| crystal | space group | system | functional | frequency below which heat is carried (50%) [cm-1] |
|---|---|---|---|---|
| Li₂SiTeIrSe | P1̄ | temperature: 300 K | ML-r2SCAN | 39.5 |
| Pb₂MnSiSe₄ | Pmn2₁ | temperature: 300 K | ML-r2SCAN | 23.1 |
| BaAlSnAs₃O₁₀ | P2₁/m | temperature: 300 K | ML-r2SCAN | 43.6 |
| Cr₂(SiN₂)₃ | P1 | temperature: 300 K | ML-r2SCAN | 115 |